Compound, Functional, Remark, Electron barrier from the first layer into the second [eV]
interface of Si0.21875Ge0.75Sn0.03125 with Ge grown on GaAs(001), ML-HSE06 with spin–orbit coupling, this method failed a lab check, -0.02
In0.125Al0.0625Ga0.8125As/In0.75Ga0.25As0.125P0.875 on InP(001), ML-HSE06 with spin–orbit coupling, this method failed a lab check, 0.13
interface of Al0.75Ga0.25P with Al0.1875Ga0.8125P grown on InP(001), ML-HSE06 with spin–orbit coupling, this method failed a lab check, 0.06
interface of Si with Si0.75Ge0.25 grown on Ge(001), ML-HSE06 with spin–orbit coupling, this method failed a lab check, 0.20
GaAs/GaAs0.8125Sb0.1875 on ZnSe(110), ML-HSE06 with spin–orbit coupling, this method failed a lab check, 0.05
interface of In0.4375Ga0.5625P with Al0.6875Ga0.3125P grown on AlAs0.4375P0.5625(110), ML-HSE06 with spin–orbit coupling, this method failed a lab check, -0.22
interface of GaAs with GaP grown on Al0.25Ga0.75P(001), ML-HSE06 with spin–orbit coupling, this method failed a lab check, 0.06
interface of In0.1875Ga0.8125As0.625Sb0.375 with GaAs0.3125P0.6875 grown on GaAs(001), ML-HSE06 with spin–orbit coupling, this method failed a lab check, 0.21
interface of Al0.4375Ga0.5625As with ZnS0.625Te0.375 grown on GaAs(110), ML-HSE06 with spin–orbit coupling, this method failed a lab check, -0.25
interface of In0.75Al0.25As0.25P0.75 with Hg0.3125Zn0.6875Se grown on GaAs(001), ML-HSE06 with spin–orbit coupling, this method failed a lab check, -0.62
interface of Cd0.625Mg0.375Se0.875Te0.125 with In0.9375Al0.0625As0.875Sb0.125 grown on AlP(110), ML-HSE06 with spin–orbit coupling, this method failed a lab check, -0.19
interface of Al0.5Ga0.5As0.625Sb0.375 with Al0.375Ga0.625As0.9375P0.0625 grown on InP(001), ML-HSE06 with spin–orbit coupling, this method failed a lab check, -0.28
interface of AlSb with In0.25Al0.75As0.5Sb0.5 grown on InP(001), ML-HSE06 with spin–orbit coupling, this method failed a lab check, 0.10
interface of ZnSe0.75Te0.25 with Ge grown on In0.75Al0.25P(110), ML-HSE06 with spin–orbit coupling, this method failed a lab check, -0.39
interface of In0.375Al0.625As0.5625P0.4375 with In0.25Al0.75As0.25Sb0.75 grown on GaAs(001), ML-HSE06 with spin–orbit coupling, this method failed a lab check, -0.16
AlAs0.75Sb0.25/Al0.75Ga0.25Sb on InAs(001), ML-HSE06 with spin–orbit coupling, this method failed a lab check, 0.53